At the ML-r2SCAN+rVV10 level, YLiTe₂ (space group P4/mmm, #123) shows a heat of formation of -1.5 eV/atom.
At the ML-r2SCAN+rVV10 level, cubic MgAu(110) on top of cubic ScSe(100) (remark: this method failed a lab check) shows a W_sep of 1.2 J/m².